Machine-learning estimates, not calculations

| Compound | Symmetry | Case | Method | E_bind (Cd_Hf′′ + Nb_Hf′ ⇌ (Cd_Hf-Nb_Hf)′′′, positive means attraction) [eV] |
|---|---|---|---|---|
| monoclinic HfO2 | P21/c | Cd on Hf's site next to Nb on Hf's site | ML-predicted hybrid DFT (HSE06) | -0.31 |